Compound; Space group; Case; Functional; Result
6H-SiC(000-1)–BePd interface; -; -; ML-r2SCAN; interface energy 1.60 J/m²
amorphous As38Si13Se43Te6; -; -; an ML model of a learned potential; density 3.92 g/cm³
amorphous La54Al35Ge11 oxide; -; -; an ML model of a learned potential; density 4.98 g/cm³
Cd2SeTe(001)–TaIr3 interface; -; -; ML-r2SCAN; interface energy 1.55 J/m²
Ti9Hf3Li3S23; P-3m1; -; ML-HSE06; predicted band gap 0.00 eV
gold; Fm-3m; dilute limit of Ni doping; ML-r2SCAN; heat of solution from its element 0.54 eV
GaN(10-10)–Zn interface; -; -; ML-r2SCAN; interface energy 1.23 J/m²
NbCo2Rh; C2221; -; ML-r2SCAN; predicted band gap 0.00 eV